Estimated by a model fitted to DFT

Q: What does surrogate r²SCAN+rVV10 give for P-3m1 TiTe2(0001) on P63/mmc Zn(0001)?
A: The ideal work of separation is 0.59 J m⁻².

Q: What does surrogate r²SCAN+rVV10 give for cubic CuAu₃(111) on top of tetragonal lutetium phosphate (110) (remark: this method failed a lab check: work of separation)?
A: The ideal work of separation is 0.75 J m⁻².